Estimated by a model fitted to DFT

P21212 Pd7Se4(010) on I4/mmm TiGa3(112) by ML-estimated r2SCAN+rVV10 => work of separation 2.65 J/m2